# Properties predicted by machine learning for known or invented materials

ML-HSE predicts that a substitutional Al impurity at the Mg site (AlMg) in monoclinic MgWO₄ (magnesium tungstate) (P2/c, no. 13) (remark: further charges may be stable) has a (+1/0) thermodynamic transition level above the valence band edge of 4.1 eV.

ML-r2SCAN with HSE06 band edges gives a substitutional F impurity at the O site (FO) in rhombohedral AgNO₃ (silver nitrate) (R3c, no. 161) (remark: further charges may be stable) a (+1/0) thermodynamic transition level above the valence band edge of 0.9 eV.

ML-r2SCAN with HSE06 band edges gives a substitutional vanadium impurity at the Se site in hexagonal Hf₂N₂Se (P6₃/mmc, no. 194) (remark: further charges may be stable) a (+1/0) thermodynamic transition level above the valence band edge of 0.9 eV.

ML-HSE predicts that H on O's site in ZnAs2O4 (P21/c) (remark: further charges may be stable) has a (+1/0) thermodynamic transition level above the valence band edge of 3.0 eV.

ML-DD-RSH-CAM gives interstitial Ta (Taᵢ) in tetragonal LuTaO₄ (lutetium tantalate) (I4₁/a, no. 88) (remark: further charges may be stable) a (+1/0) thermodynamic transition level above the valence band edge of 5.6 eV.

ML-HSE predicts that a substitutional N impurity at the S site (NS) in monoclinic As₂S₃ (arsenic trisulfide) (P2₁/c, no. 14) (remark: further charges may be stable) has a (+1/0) thermodynamic transition level above the valence band edge of 0.5 eV.

ML-r2SCAN with HSE06 band edges gives Cu on Rh's site in KRhGeSeS3 (R-3) (remark: further charges may be stable) a (+1/0) thermodynamic transition level above the valence band edge of 0.4 eV.

ML-HSE gives a Be-on-Te antisite defect (BeTe) in cubic MgBe₇Te₈ (F4̄3m, no. 216) (remark: further charges may be stable) a (+1/0) thermodynamic transition level above the valence band edge of 1.3 eV.